formula  symmetry  system  functional  remark  result
RbKSeO3  P-3m1, #164  substitutional carbon on the oxygen site (CO)  an ML model of the study of a defect (r2SCAN, against HSE06's band edges)  further charges may be stable  defect formation energy at mid-gap under the most favorable growth conditions 5.37 eV
copper magnesium tin telluride (Cu2MgSnTe4)  I-42m, #121  hydrogen interstitial defect (H_i)  an ML model of the study of a defect (r2SCAN+rVV10, against HSE06's band edges)  further charges may be stable  defect formation energy at mid-gap under the most favorable growth conditions 1.75 eV
MgMoO4·H2O  P-1, #2  substitutional aluminum on the magnesium site (AlMg), defect formation energy minimized over growth conditions  ML-r2SCAN with HSE06 band edges  further charges may be stable  defect formation energy E^f for a mid-gap Fermi level 0.08 eV
cesium tantalum oxide (CsTa3O8)  Cmcm, #63  cesium vacancy defect (VCs), defect formation energy minimized over growth conditions  ML-r2SCAN with HSE06 band edges  further charges may be stable  defect formation energy E^f for a mid-gap Fermi level 0.86 eV